# Output of a DFT surrogate for possibly hypothetical materials (not calculations)

When F6 Li1 Tc1 Tl1 in P-31c is calculated with ML-r2SCAN meta-GGA, the valence-band hole effective mass is 13 mₑ.
When O8 Rb1 S2 Y1 in P-3 is calculated with ML-r2SCAN meta-GGA, the valence-band hole effective mass is 10 mₑ.
We ran ML-r2SCAN+rVV10 on Co1 Cs1 S2 in C2/c and found that its valence-band hole effective mass is 2.8 mₑ.
When Mn2(SeO4)3 in C2/c is calculated with ML-r2SCAN meta-GGA, the valence-band hole effective mass is 9 mₑ.
We ran ML-r2SCAN meta-GGA on F6 Fr2 K1 Sc1 in Fm-3m and found that its valence-band hole effective mass is 13 mₑ.
We ran ML-r2SCAN meta-GGA on Fe1 O16 V4 Y3 in C222 and found that its valence-band hole effective mass is 7 mₑ.
We ran ML-r2SCAN meta-GGA on Ac(OH)3 in P63/m and found that its valence-band hole effective mass is 1.4 mₑ.
We ran ML-r2SCAN+rVV10 on Br18 Ga3 K2 Tc1 Tl1 Zr2 in P-1 and found that its valence-band hole effective mass is 6 mₑ.
When Ca1 O4 Rb2 Zn2 in C2/m is calculated with ML-r2SCAN meta-GGA, the valence-band hole effective mass is 3 mₑ.
When Al1 In1 O5 Sr2 in Cmc21 is calculated with ML-r2SCAN meta-GGA, the valence-band hole effective mass is 4 mₑ.
When Al6 In5 O18 Sc1 in Pmc21 is calculated with ML-r2SCAN meta-GGA, the valence-band hole effective mass is 5 mₑ.
When Ag4 S4 Ti1 in Cmc21 is calculated with ML-r2SCAN+rVV10, the valence-band hole effective mass is 1.4 mₑ.
We ran ML-r2SCAN+rVV10 on Cl6 Hg1 Na2 Pd1 in I4/mmm and found that its valence-band hole effective mass is 2.2 mₑ.
When In2 Na3 Nb1 O12 V2 in P-1 is calculated with ML-r2SCAN meta-GGA, the valence-band hole effective mass is 8 mₑ.
We ran ML-r2SCAN meta-GGA on Ca4 In6 S13 in Aem2 and found that its valence-band hole effective mass is 1.6 mₑ.
When Ca4 O10 Zr3 in I4/mmm is calculated with ML-r2SCAN meta-GGA, the valence-band hole effective mass is 2.0 mₑ.